# Learned estimates of DFT results for real and hypothetical materials (not first-principles results)

[ML-r²SCAN] Tl on CdZnTe2(110): interface energy = 0.2 J m-2